Estimates, from a fitted model

# ML-estimated fundamental gap [eV]; ML-estimated formation energy [eV/atom]; ML-estimated highest phonon frequency [wavenumbers]
Nb2RhNO5 | 1.4 -2.04 835
Sr3Er4O9 | 5.5 -3.62 669
Fe4Tl14O13 | 1.5 -0.98 562
GdSc0.2Lu0.8S3 | 2.1 -2.29 349
CoLi2Br4 | 3.5 -1.33 313
Si0.92Sn0.08O2 | 6.9 -3.02 1202
Mg2EuAs2 | 1.2 -1.11 263
Sn3ZnLi2S8 | 2.1 -0.82 389
TbFO | 6.4 -4.21 495
Cs0.5Rb0.5Pb2Cl5 | 4.3 -1.51 229
S6C6 | 4.6 0.37 1486
SbSe0.96O0.04Br | 1.9 -0.44 289
KZrAgS3 | 1.9 -1.37 339
Mn2Ga4Sb2PtSe12 | 1.4 -0.60 285
ZnTl2GeTe4 | 0.74 -0.32 224
Cs1.88Rb0.12CuO2 | 1.6 -1.23 640
Li2MnI6 | 2.5 -0.93 236
Sn0.9Cd0.1O | 1.7 -1.40 576
Zn0.81Hg0.19Se | 1.6 -0.72 233
Sm0.7Dy0.3YV2O8 | 3.6 -3.17 895
Ag2Cs2GeSe4 | 2.3 -0.75 280
CsAl0.81In0.19Te2 | 2.2 -0.98 355
monoclinic Zr3Sr9Si2Se19 (No. 15) | 1.8 -1.79 404
CuGa0.44In0.56Se2 | 1.3 -0.55 242
Sb0.005Mo0.995S2 | 1.8 -0.99 461
V2CrS4 | 0.56 -1.10 395
Pr2Si3O3N4 | 4.5 -2.34 1069
monoclinic In2K2GeSe6 (No. 9) | 2.3 -0.87 298
InBiTe3 | 0.29 -0.27 151
orthorhombic CaBaSeS (No. 63) | 3.6 -2.37 244
GeP2Pt2O11 | 2.6 -1.63 1112
tetragonal Sr0.92Cd0.08CuSF (No. 129) | 3.0 -2.23 347